Properties predicted by machine learning for known or invented materials (not calculations):

crystal	functional	remark	unrelaxed work of adhesion [J/m^2]
Ti3Mo on amorphous ZrO2	ML-r2SCAN	a learned potential made the glass	4.24
Ru3Os/amorphous SiO2 interface	ML-r2SCAN	a learned potential made the glass	0.87
TiZr/amorphous ZrO2 interface, with 7 O/nm² at the interface	ML-r2SCAN	a learned potential made the glass	3.44
Ti3Lu/amorphous Al2O3 interface	ML-r2SCAN	a learned potential made the glass	4.05
IrLu on amorphous ZrO2 with 7 O/nm² between them	ML-r2SCAN	a learned potential made the glass	4.15
Ga3Al on amorphous Al2O3	ML-r2SCAN	a learned potential made the glass	1.13
Sc3Al on amorphous HfSiO4	ML-r2SCAN	a learned potential made the glass	3.23
crystalline IrPd/amorphous HfO2 interface	ML-r2SCAN	a learned potential made the glass	1.33
Co3Bi on amorphous Al2O3	ML-r2SCAN	a learned potential made the glass	0.15
Ag3Ti on amorphous HfO2	ML-r2SCAN	a learned potential made the glass	1.75
largely disordered Be3Au/amorphous Al2O3 interface	ML-r2SCAN	a learned potential made the glass	2.72
IrZn on amorphous ZrO2 with 2 O/nm² between them	ML-r2SCAN	a learned potential made the glass	2.32
Zn3Bi/amorphous ZrO2 interface	ML-r2SCAN	a learned potential made the glass	0.56
TiPt/amorphous SiO2 interface	ML-r2SCAN	a learned potential made the glass	1.96
Ni3Au/amorphous Al2O3 interface, with 7 O/nm² at the interface	ML-r2SCAN	a learned potential made the glass	1.95
largely disordered Ti3Ni/amorphous ZrO2 interface, with 2 O/nm² at the interface	ML-r2SCAN	a learned potential made the glass	4.56